Machine-learning estimates, not calculations

compound & functional & remark & work of separation [J/m²] \\
\hline
Pm-3m ZrRu(110) on Cmcm TiSi2(001) & ML-predicted r2SCAN+rVV10 & - & 3.6 \\
Pm-3m TlCl(110) on Pnma SrCaGe(001) & ML-predicted r2SCAN+rVV10 & - & 1.08 \\
trigonal Ti$_{3}$O(0001) deposited on cubic SrO(100) & ML-predicted r2SCAN+rVV10 & this method failed a lab check: work of separation & 1.3 \\
trigonal Ti$_{2}$O(01-11) deposited on hexagonal Co(10-11) & ML-predicted r2SCAN+rVV10 & - & 4.16 \\
Fd-3m YIr2(100) on I4/mmm TiGa3(112) & ML-predicted r2SCAN+rVV10 & - & 3.75 \\
tetragonal MnPt(110) deposited on orthorhombic BiCuS$_{2}$(100) & ML-predicted r2SCAN+rVV10 & this method failed a lab check: work of separation & 1.86 \\
rutile-structured SiO$_{2}$(110)/Pd(111) interface & ML-predicted r2SCAN+rVV10 & this method failed a lab check: a work of adhesion's change between two substrates & 0.92 \\
tetragonal Ti$_{4}$O$_{5}$(001) deposited on cubic ThSe(100) & ML-predicted r2SCAN+rVV10 & - & 1.06 \\
Ca(111) on CoSi2(110) (fluorite structure) & ML-predicted r2SCAN+rVV10 & this method has passed no lab check, and failed one on pairs that react & 2.48 \\
tetragonal TiAl$_{3}$(112) deposited on monoclinic AlNbO$_{4}$(20-1) & ML-predicted r2SCAN+rVV10 & this method failed a lab check: work of separation & 0.81 \\
orthorhombic Co$_{2}$Si(100) deposited on trigonal GeO$_{2}$(01-11) & ML-predicted r2SCAN+rVV10 & this method failed a lab check: work of separation & 2.55 \\
Pm-3m LiTl(100) on Immm Na2PtO2(001) & ML-predicted r2SCAN+rVV10 & this method failed a lab check: work of separation & 1 \\
cubic MgTe$_{2}$(110) deposited on cubic MgAl$_{2}$O$_{4}$(110) & ML-predicted r2SCAN+rVV10 & - & 0.92 \\
cubic Co$_{2}$MnGa(110) deposited on monoclinic Ga$_{2}$O$_{3}$(100) & ML-predicted r2SCAN+rVV10 & this method failed a lab check: work of separation & 1.16 \\
Nb(110) on Y2Si2O7(110) (thortveitite structure) & ML-predicted r2SCAN+rVV10 & this method failed a lab check: a work of adhesion's change between two substrates & 1.55 \\
cubic Li$_{3}$Sb(100) deposited on orthorhombic AlTaO$_{4}$(010) & ML-predicted r2SCAN+rVV10 & - & 1.64 \\
orthorhombic VB(010) deposited on orthorhombic Cu$_{2}$CdSiS$_{4}$(010) & ML-predicted r2SCAN+rVV10 & this method failed a lab check: work of separation & 2.22 \\
tetragonal Gd$_{2}$BiO$_{2}$(101) deposited on orthorhombic NiB(111) & ML-predicted r2SCAN+rVV10 & - & 1.56 \\
C-terminated Ti$_{3}$AlC(001)/AgMg(110) interface & ML-predicted r2SCAN+rVV10 & this method has passed no lab check, and failed one on pairs that react & 2.02 \\
YB-terminated YB$_{2}$(11−21)/Ag(111) interface & ML-predicted r2SCAN+rVV10 & this method has passed no lab check, and failed one on pairs that react & 1.83 \\
Pbcn CaNb2O6(100) on R-3m CdCN2(11-20) & ML-predicted r2SCAN+rVV10 & - & 0.89 \\
orthorhombic Fe$_{3}$Al$_{2}$Si$_{4}$(001) deposited on hexagonal MoTe$_{2}$(0001) & ML-predicted r2SCAN+rVV10 & this method failed a lab check: work of separation & 1.18 \\
tetragonal Nb$_{3}$Si(100) deposited on hexagonal Ti$_{2}$AlN(0001) & ML-predicted r2SCAN+rVV10 & - & 4.13 \\
P63/mmc Tm(10-11) on P4/nmm CuMnAs(100) & ML-predicted r2SCAN+rVV10 & - & 2.88 \\
cubic NbIr$_{3}$(100) deposited on hexagonal BeO(10-10) & ML-predicted r2SCAN+rVV10 & this method failed a lab check: work of separation & 1.57 \\
Fd-3m LaRh2(111) on P4/mmm MnPt(001) & ML-predicted r2SCAN+rVV10 & - & 2.92 \\
I4/mmm Bi2O2Se(103) on Fm-3m AgCl(110) & ML-predicted r2SCAN+rVV10 & - & 0.83 \\
tetragonal TiH$_{2}$(101) deposited on orthorhombic MoP$_{2}$(010) & ML-predicted r2SCAN+rVV10 & - & 1.94 \\
rhombohedral ZnPdF$_{6}$(01-12) deposited on rhombohedral InBO$_{3}$(10-11) & ML-predicted r2SCAN+rVV10 & - & 0.87 \\
cubic ZrRh$_{3}$(100) deposited on monoclinic ZrS$_{3}$(001) & ML-predicted r2SCAN+rVV10 & this method failed a lab check: work of separation & 2.25 \\
tetragonal NbAs(101) deposited on rhombohedral KErTe$_{2}$(11-20) & ML-predicted r2SCAN+rVV10 & this method failed a lab check: work of separation & 1.25 \\
Pnma ZrPtGe(100) on R-3m RbLaO2(10-14) & ML-predicted r2SCAN+rVV10 & this method failed a lab check: work of separation & 1.85 \\